{"compound": "BaZn5Sc7", "space_group": "Imm2", "method": "ML-r2SCAN meta-GGA", "reflectance at 450 nm [%]": 49}
{"compound": "Cu4AuGe", "space_group": "Imma", "method": "ML-r2SCAN meta-GGA", "reflectance at 450 nm [%]": 57}
{"compound": "Ba7CaGe2Te4S2", "space_group": "Cmmm", "method": "ML-r2SCAN+rVV10", "reflectance at 450 nm [%]": 24}
{"compound": "Gd4AsO3", "space_group": "Pm-3m", "method": "ML-r2SCAN meta-GGA", "reflectance at 450 nm [%]": 23}
{"compound": "Ti2Zr5Pt", "space_group": "Pbam", "method": "ML-r2SCAN meta-GGA", "reflectance at 450 nm [%]": 55}
{"compound": "Ag2InMn2", "space_group": "P-3m1", "method": "ML-r2SCAN meta-GGA", "reflectance at 450 nm [%]": 55}
{"compound": "Ni2Pt3Ag", "space_group": "P-3m1", "method": "ML-r2SCAN meta-GGA", "reflectance at 450 nm [%]": 61}
{"compound": "BaGa2InGe", "space_group": "Imm2", "method": "ML-r2SCAN meta-GGA", "reflectance at 450 nm [%]": 62}
{"compound": "Mg3Au2Zn2Pd4", "space_group": "P-3m1", "method": "ML-r2SCAN meta-GGA", "reflectance at 450 nm [%]": 52}
{"compound": "Ba3Pd8Ge", "space_group": "R3m", "method": "ML-r2SCAN meta-GGA", "reflectance at 450 nm [%]": 48}
{"compound": "Ca2Pd3IrGe4", "space_group": "P-4m2", "method": "ML-r2SCAN meta-GGA", "reflectance at 450 nm [%]": 50}
{"compound": "NpGa2Pt10Au", "space_group": "P-31m", "method": "ML-r2SCAN meta-GGA", "reflectance at 450 nm [%]": 57}
{"compound": "LaCo2Si", "space_group": "Cmcm", "method": "ML-r2SCAN meta-GGA", "reflectance at 450 nm [%]": 49}
{"compound": "CaTi2Te5", "space_group": "Cm", "method": "ML-r2SCAN+rVV10", "reflectance at 450 nm [%]": 37}
{"compound": "Sr2LaIr", "space_group": "P-1", "method": "ML-r2SCAN meta-GGA", "reflectance at 450 nm [%]": 42}
{"compound": "ZrZn11", "space_group": "I41/amd", "method": "ML-r2SCAN meta-GGA", "reflectance at 450 nm [%]": 65}
{"compound": "Pd5BeIn2", "space_group": "Immm", "method": "ML-r2SCAN meta-GGA", "reflectance at 450 nm [%]": 54}
{"compound": "Y2PdCo6Al3", "space_group": "P2/m", "method": "ML-r2SCAN meta-GGA", "reflectance at 450 nm [%]": 52}
{"compound": "Au2In2Ge", "space_group": "Cmcm", "method": "ML-r2SCAN meta-GGA", "reflectance at 450 nm [%]": 71}
{"compound": "NdCu4Hg", "space_group": "F-43m", "method": "ML-r2SCAN meta-GGA", "reflectance at 450 nm [%]": 55}
{"compound": "Sc4SeS4", "space_group": "Cm", "method": "ML-r2SCAN+rVV10", "reflectance at 450 nm [%]": 20}
{"compound": "Am7FeCo2Se18", "space_group": "P-3m1", "method": "ML-r2SCAN meta-GGA", "reflectance at 450 nm [%]": 34}
{"compound": "Pu2GaCoNi3", "space_group": "Cmmm", "method": "ML-r2SCAN meta-GGA", "reflectance at 450 nm [%]": 54}
{"compound": "CaGaPd2Au2", "space_group": "P4/nmm", "method": "ML-r2SCAN meta-GGA", "reflectance at 450 nm [%]": 53}